# Properties predicted by machine learning

We ran ML-HSE on gold platinum antimonide (AuPt4Sb8) (space group R-3m, no. 166) and found that its predicted band gap Eg is 0.00 eV.